Machine-learning estimates, not calculations

* In0.5Ga0.5As, with In and Ga in alternate (001) planes (the real alloy is mostly random), silicon on the gallium site beside sodium in place of one gallium atom: ML-estimated HSE06 (remark: shallow levels aren't counted) 0/-1 level, VBM-referenced 0.02 eV
* monoclinic HfO2 [P21/c], nearest-neighbor pair of Ti in place of one Hf atom and a Ta_Hf substitution: surrogate HSE06 energy lowering upon pairing, Ta_Hf(+1) + Ti_Hf(+1) → Ta_Hf–Ti_Hf(+2) -0.12 eV
* 4H-SiC, interstitial nitrogen beside oxygen on the silicon site: ML-estimated HSE06 (remark: shallow levels aren't counted) +2/+1 thermodynamic level (from VBM) 0.15 eV
* tungstenite (WS2) [P63/mmc], Ta at a W site beside Se in place of one S atom: ML-predicted HSE06 E_B (neutral) -0.06 eV
* α-Al2O3 [R-3c], Be on Al's site next to Sn on Al's site: ML-predicted HSE06 (remark: shallow levels aren't counted) thermodynamic charge transition level (+1/0) from the valence band 0.69 eV
* alpha-BeO, extra Cu atom between lattice sites and an extra O atom between lattice sites side by side: estimated HSE06 complex binding energy, Cu_i(+1) + O_i(-2) → Cu_i–O_i(-1) 2.39 eV
* ceria (CeO2) [Fm-3m], Re_Ce substitution beside Re substituting for Ce: estimated HSE06 (remark: shallow levels aren't counted) E_C − ε(+3/+2) 1 eV
* beta-Ga2O3, vacancy of Ga next to interstitial Cu: surrogate HSE06 binding energy of the neutral pair 6.49 eV